Machine-learning estimates, not calculations

crystal	functional	remark	work of separation [J/m²]
Nb2Se(001)/BiOI(001) junction	estimated r2SCAN+rVV10	this method failed a lab check: work of separation	0.49
Fm-3m YB12(100) on Pm-3m LaAlO3(100)	estimated r2SCAN+rVV10	this method failed a lab check: work of separation	2.07
Nb3Au(100)/Ta5Ge3(110) junction	estimated r2SCAN+rVV10	-	4.23
P42/mnm MnF2(110) on Pmn21 Ag3PS4(100)	estimated r2SCAN+rVV10	-	0.49